Machine-learning estimates, not calculations

## Cu2O in Pn-3m, first-neighbour pair formed by the Si-on-Cu substitution and an extra Co atom between lattice sites
ML-estimated HSE06 results
pair binding energy for a Fermi level at mid-gap: 0.24 eV